Machine-learning estimates, not calculations

Calculations on S on O's site next to Y on Hf's site in HfO2 (Pca21) with ML-predicted HSE06 (remark: shallow levels aren't counted) yield an E(5+/3+) - E_VBM of 1.14 eV.